Q: What does ML-r2SCAN with HSE06's shift give for amorphous Y55Si45 oxide (remark: a learned potential made the glass; this method failed a lab check)?
A: The estimated band gap energy by the Tauc method is 6.16 eV.